# Surrogate-model predictions for real and hypothetical materials

Task: estimate the ML-r2SCAN+rVV10 result for (In2O3)0.71(Ga2O3)0.16(Al2O3)0.13 glass (remark: a learned potential made the glass).
Answer: Young's modulus of elasticity 112 GPa

Task: estimate the ML-r2SCAN+U+rVV10 result for the (0001) surface of Ca4NiO4(OH)2 (R-3m).
Answer: γ_surf 0.36 J m⁻²

Task: estimate the ML-DFT (r2SCAN) result for the (01-18) surface of Na2InSbSe4 (R-3m).
Answer: ionisation energy 4.78 eV

Q: What does ML-hybrid DFT (HSE06) give for the Ge_Al defect in GeAl3As2Te2 (P-4m2, No. 115) (remark: further charges may be stable)?
A: The acceptor ionization energy (0/-) is 0.82 eV.

Task: estimate the ML-DFT (r2SCAN) result for Au3Mo on amorphous SiO2 (remark: a learned potential made the glass).
Answer: unrelaxed work of separation 0.11 J m⁻²

Q: What does ML-DFT (r2SCAN) give for Cu7Ti (Immm, No. 71)?
A: The free-carrier plasma frequency is 4.02 eV.

Task: estimate the ML-DFT (r2SCAN) result for Mn3NbN2 (C2/m, No. 12).
Answer: E_form -0.64 eV per atom

Task: estimate the ML model of a dielectric-dependent hybrid with spin–orbit coupling result for the K0.5Na0.5SbO3/BiIn0.5Y0.5O3 heterojunction on a (001) Ba0.5Sr0.5ZrO3 substrate (remark: this method failed a lab check).
Answer: CBO (BiIn0.5Y0.5O3 − K0.5Na0.5SbO3) 2.93 eV

Q: What does ML-DFT (r2SCAN) give for Ga8PdZr2 (P222, No. 16)?
A: The shear modulus is 53 GPa.

Q: What does ML-DFT (r2SCAN) give for ReBa3Rb3H16 (P21, No. 4)?
A: The low-frequency dielectric constant is 9.6.

Q: What does ML-r2SCAN+rVV10 give for monolayer BiOBr on Td-MoTe2?
A: The unrelaxed work of separation W_sep is 0.21 J m⁻².

Task: estimate the ML-RPBE result for the (001) surface of Mo2C (I41/amd).
Answer: DFT-RPBE adsorption energy E_ads of H -0.37 eV

Task: estimate the ML-DFT (r2SCAN) result for Ga2Na6GeCO10 (Pna21, No. 33).
Answer: shear modulus 29.2 GPa

Task: estimate the ML-DD-RSH-CAM result for the H_i defect in ordered Hf0.5Ti0.5O2 (I41/a, No. 88) (remark: further charges may be stable).
Answer: donor level (+/0) above E_v 4.12 eV

Task: estimate the ML-r2SCAN with HSE06's shift result for Sn30Ge3Se67 glass (remark: a learned potential made the glass; this method failed a lab check).
Answer: predicted Tauc gap 1.03 eV

Task: estimate the ML-r2SCAN+rVV10 result for PtTe2 monolayer on a Cd (10-10) electrode.
Answer: unrelaxed work of separation W_sep 0.52 J m⁻²

Task: estimate the ML-DFT (r2SCAN) result for Sc3NbAs5W (Pmmn, No. 59) (remark: without LO-TO splitting).
Answer: highest optical phonon frequency at Γ 305 cm-1

Q: What does ML-DFT (r2SCAN) give for a-SiO2/a-HfO2 (oxide layer: 50% Cs + 50% Zr) (remark: a learned potential made the glass; this method failed a lab check; the HfO2 is largely crystalline)?
A: The ΔV_th is -1.140 V.

Task: estimate the ML-DFT (r2SCAN) result for amorphous Fe84Al16 oxide (remark: a learned potential made the glass).
Answer: static relative permittivity 14.1

Task: estimate the ML-r2SCAN+rVV10 result for orthorhombic GeS (100) covered by tetragonal PrOI (001) (remark: this method failed a lab check).
Answer: work of separation per unit area 0.26 J m⁻²

Q: What does ML-DFT (r2SCAN) give for NiPt on amorphous ZrO2 with 2 O/nm² between them (remark: a learned potential made the glass)?
A: The unrelaxed work of separation is 2.21 J m⁻².

Q: What does ML-r2SCAN+rVV10 give for TlReTi2 (Fm-3m, No. 225)?
A: The K_0 is 171 GPa.

Task: estimate the ML-DFT (r2SCAN) result for Cd3TeO5 (P3121) (remark: without LO-TO splitting).
Answer: highest optical phonon frequency at Γ 692 cm-1

Task: estimate the ML model of a dielectric-dependent hybrid with spin–orbit coupling result for the LaAl0.75Y0.25O3/NaSbO3 heterojunction on a (001) YScO3 substrate (remark: this method failed a lab check).
Answer: VBO (LaAl0.75Y0.25O3 − NaSbO3) 0.61 eV

Task: estimate the ML-hybrid DFT (HSE06) result for the Sn_i defect in SnTiO3 (P21/m, No. 11) (remark: further charges may be stable).
Answer: donor level (+/0) above E_v 2.33 eV

Task: estimate the ML-r2SCAN+D4 result for Rh2CCl2(0001) surface (P-3m1, No. 164).
Answer: γ_surf 0.09 J m⁻²

Q: What does ML-r2SCAN+rVV10 give for Fe (110) on sinoite-type Si2N2O (010) (remark: this method failed a lab check)?
A: The interface separation energy is 2.71 J m⁻².

Q: What does ML-r2SCAN+rVV10 give for Zn5Ag4H2C5O8 (P21/c, No. 14)?
A: The E_form is -0.81 eV per atom.

Q: What does ML-DFT (r2SCAN) give for the (113) surface of Co5CdP (P4/mmm)?
A: The γ_surf is 1.51 J m⁻².

Q: What does ML-r2SCAN, with PBEsol+U's ε∞ give for Sc2Mn2S5 (P2/m, No. 10)?
A: The low-frequency dielectric constant is 21.8.

Q: What does ML-r2SCAN+D3 give for Si11Sb14Se75 glass (remark: a learned potential made the glass)?
A: The predicted E_gap (excl. tail states) is 1.46 eV.

Task: estimate the ML-r2SCAN+rVV10 with HSE06 band edges result for Pm-3n Mo3Si(100) on P42/nmc ZrO2(001) (remark: this method failed a lab check).
Answer: electron Schottky barrier 1.26 eV